Calculated results with some random noise added

## α-quartz silicon dioxide, Zr–Zr complex (Zr_Si–Zr_Si)
approximate DFT-HSE06 results
pair binding energy (neutral pair from neutral constituents, positive = bound): -0.4 eV

## HfO2 (Pca21), Sc on Hf's site next to Sc on Hf's site
approximate DFT-HSE06 results
remark: the host may rearrange around Sc_Hf–Sc_Hf(+1)
E(+/0) - E_VBM: 0.66 eV

## beta-gallia (C2/m), vacancy–N complex (V_O–N_O)
approximate DFT-HSE06 results
pair binding energy (Fermi level at the host's own trapped hole's level, positive = bound): -3.17 eV

## germanium, N–vacancy pair (V_Ge–N_Ge)
approximate DFT-HSE06 results
pair binding energy (neutral pair from neutral constituents, positive = bound): 2.1 eV